Source of all values: a machine-learned model estimating the named method's output, not calculations or measurements. Some random noise has been added.

The estimated r2SCAN data give the work of separation (relaxed, with the impurity staying on whichever surface gives the lower energy) for Pb(111) on MgO(110) (rock salt structure) with 1.14 ML of N where the two meet (remark: not checked against measurements) as about 0.0 J/m².
Estimated pair stabilization energy (energy saved by combining two neutral defects into a neutral complex) for a single Hf atom replacing Si and a substitutional Sn atom in adjacent positions in the Si (Fd-3m) lattice (estimated HSE06): 0.83 eV.
For a system consisting of the Nb(110)-on-Zr-ended CaZrO3(010) (orthorhombic perovskite structure) interface carrying 7.0 atoms of Mg per square nanometre (remark: this method failed a lab check: a work of adhesion's change between two substrates), the estimated r2SCAN+rVV10 relaxed film-substrate work of separation is 1.53 J/m2.
Turning to a defect pair in silicon with a single B interstitial next to Ti at an interstitial site, the estimated HSE06 pair dissociation energy (energy needed to split the neutral pair into isolated neutral defects) amounts to 2.2 eV.
Question: For bulk 2H-WS2 containing the O_i defect and an interstitial Ru atom as nearest neighbours, what is the neutral-pair binding energy (positive when the pair is more stable than its separate neutral parts) in estimated HSE06? Answer: 0.8 eV.
We report the estimated r2SCAN interface segregation energy (referenced to the dopant inside the semiconductor, negative if the best interface site attracts it) for the Na_i defect at the boundary between Si(111) and a film of CoSi2 (remark: an idealized interface) as -0.35 eV.
Q: What is the estimated HSE06 defect-defect binding energy for a defect pair in Al2O3 (R-3c) with an interstitial N atom next to the Re_Al substitutional defect (remark: all defects neutral)? A: 3.1 eV.
Result for the 1NN complex of the Bi_O substitutional defect with Bi substituting for N in Si2N2O, estimated HSE06 level, neutral-pair binding energy (positive when the pair is more stable than its separate neutral parts): 0.85 eV.
Our estimated HSE06 estimate of the defect-defect binding energy for the 1NN complex of an extra vanadium atom between lattice sites with B at a site normally held by Ge in SiGe, ordered as zinc blende (the real alloy is random) (remark: all defects neutral) is 1.1 eV.
Applied to a single Al interstitial and Cu at a site normally held by Si on neighbouring sites in silicon, estimated HSE06 gives the complex binding energy (sum of the two neutral formation energies minus that of the neutral pair) as 3.08 eV.
Next is a monovacancy with two Ga and two Sb substituted in its first shell in silicon (remark: all defects neutral), where estimated HSE06 puts the overall binding energy at about 6.2 eV.
With exchange and correlation described by estimated r2SCAN, the energy of segregation (dopant at the optimal interface site minus dopant in the semiconductor) for the ScNi2Ga/Si(001) heterointerface hosting one Cr atom in an interstitial position (remark: an idealized interface) is -1.7 eV.
We consider an interface holding H at a coverage of 0.19 ML between NiAl(110) and Al-ended 211 MAX-type Ti2AlC(0001) (remark: this method has passed no lab check, and failed one on pairs that react), for which the estimated r2SCAN+rVV10 relaxed separation work is 2.53 J/m2.
For a system consisting of the Rh(111)/PtSi(011) (MnP structure) stack with 5.1 N atoms per square nanometre between the layers (remark: not checked against measurements), the estimated r2SCAN impurity-modified work of separation is about 2.0 J/m2.
The table lists the estimated HSE06 pair binding energy (energy of the isolated neutral defects minus that of the neutral pair) for La substituting for Ge adjacent to one Zr atom in an interstitial position in SiGe as about 2.6 eV.
This section concerns the Sn_Si substitutional defect at the interface that Si(001) forms with Nb3Ge (remark: an idealized interface), whose energy of segregation (dopant at the optimal interface site minus dopant in the semiconductor) in estimated r2SCAN is -0.9 eV.
For the relaxed adhesion energy (work per area to split the interface, minimized over which surface keeps the impurity) for the Rh(111)/α-cristobalite-type SiO2(111) interface with Al at a dose of 3.8e14 cm^-2 (remark: not checked against measurements), the estimated r2SCAN value is 1.6 J/m2.
